{"formula": "cubic Th2CAs", "sg": "Fd-3m", "xc": "ML-r2SCAN", "ωp [eV]": 3.46}
{"formula": "NiAl(110) on O-ended PtCoO2(0001) (delafossite structure)", "xc": "ML-r2SCAN+rVV10", "remark": "this method failed a lab check", "W_sep [J/m2]": 3.34}
{"formula": "monoclinic Ag2VS3F", "sg": "C2/c", "case": "Ag vacancy defect", "xc": "ML-HSE06", "remark": "further charges may be stable", "acceptor ionization energy (0/-) [eV]": 0.11}
{"formula": "trigonal GaAu2(0001) surface", "sg": "P-3m1", "xc": "an ML model of the study of adsorption in HSE06 (starting from r2SCAN's structures)", "adsorption energy E_ads of CO calculated with the HSE06 hybrid functional [eV]": -0.15}
{"formula": "cubic Cu3AuSn", "sg": "P213", "case": "neutral Au vacancy defect, under gold-rich conditions", "xc": "ML-r2SCAN", "formation energy [eV]": 0.52}
{"formula": "MgV2Cl6", "sg": "C2/m", "xc": "ML-r2SCAN+U+rVV10", "me* [m_0]": 4.3}
{"formula": "Hf0.52Mg0.25Si0.23O1.75 glass", "xc": "ML-r2SCAN", "remark": "a learned potential made the glass", "static relative permittivity": 13.1}
{"formula": "Ga(010) on Ni2Si(100) (Co2Si structure)", "xc": "ML-r2SCAN+rVV10", "remark": "this method failed a lab check", "W_sep [J/m2]": 2.67}
{"formula": "monoclinic LaGaP", "sg": "C2/m", "case": "neutral La vacancy defect, under lanthanum-rich conditions", "xc": "ML-r2SCAN", "formation energy [eV]": 4.79}
{"formula": "monoclinic MnCoNb2(10-1) surface", "sg": "P21", "xc": "ML-r2SCAN", "electron work function [eV]": 3.91}
{"formula": "triclinic LuBi3Na4W8O32(1-10) surface", "sg": "P-1", "xc": "ML-r2SCAN", "specific surface energy [J/m2]": 0.48}
{"formula": "Nb3Se4", "sg": "P63/m", "xc": "ML-r2SCAN, quasi-harmonic to first order", "r2SCAN-calculated average linear thermal expansivity at room temperature [×10⁻⁶ K⁻¹]": 9.2}